ordered FrTe0.5S1.5 in Pnma, no. 62 / ML-r2SCAN+rVV10 / largest phonon DOS gap 138 1/cm
AgInP4S6 in P3, no. 143 / ML-r2SCAN / largest phonon DOS gap 64 1/cm